Within ML-r2SCAN+rVV10, Al0.58Mg0.21Zr0.16B0.05O1.48 glass (remark: a learned potential made the glass) is found to have a density ρ of 3.51 g/cm^3.

Within ML-r2SCAN meta-GGA, Mg6As3P in P-1 is found to have an isotope-pure κ_ph at room temperature, averaged over directions (BTE, r2SCAN) of 1.98 W/(m K).

the palladium ditelluride/ML zirconium disulfide contact was studied in ML-r2SCAN+rVV10 with HSE06 band edges (remark: this method failed a lab check), where its barrier height Φ_Bn equals 0.30 eV.

Within ML-r2SCAN meta-GGA, ZnZrPtNi in F-43m is found to have a modulus of rigidity of 29.8 GPa.

Within an ML model of the study of adsorption in HSE06+D4 (starting from r2SCAN's structures), the (11-20) surface of Cr2AlB6 in P6/mmm is found to have a HSE06+D4 adsorption energy of hydrogen of -0.96 eV.

Within ML-r2SCAN+rVV10 with HSE06 band edges, the trigonal thulium oxysulfide (01-11)/cubic gallium phosphide (110) interface (remark: 4f levels left out) is found to have a VBO (film − the substrate) of -1.37 eV.

Si0.51Al0.37Sr0.12O1.69 glass was studied in ML-r2SCAN meta-GGA (remark: a learned potential made the glass), where its estimated band gap including tail states equals 4.47 eV.

Within ML-r2SCAN meta-GGA, BeAu2SiSe4 in I4/mmm is found to have an estimated band gap of 0.58 eV.

Sr3ErSc2Cu3S9(010) in Cmcm was studied in ML-r2SCAN meta-GGA (remark: 4f levels left out), where its E_vac − E_VBM equals 2.84 eV.

Within ML-r2SCAN meta-GGA, a (110) slab of YbAgAl6 intermetallic in Fm-3m is found to have a workfunction of 4.04 eV.

Im-3m Ta(110) on Cmc21 Sr2Nb2O7(010) was studied in ML-r2SCAN+rVV10 (remark: this method failed a lab check), where its separation work equals 1.81 J/m2.

SrPd5Au7 in Imm2 was studied in ML-r2SCAN meta-GGA, where its unscreened plasma frequency equals 4.16 eV.

Within ML-r2SCAN+U, TiZr2O4 (titanium zirconium oxide) in C2/c is found to have a m_h* of 2.13 mₑ.

Within ML-r2SCAN+rVV10, the Ti3C2Cl2/ML tin monoxide contact is found to have a W_ad (unrelaxed) of 0.19 J/m2.

Zn7Ni8CoO16 in Pmmn was studied in ML-r2SCAN+rVV10, where its m_h* equals 3.3 mₑ.

Within ML-GW (G0W0 from HSE06), Cs2HgSe3 (cesium mercury selenide) in Cc is found to have an estimated band gap of 2.99 eV.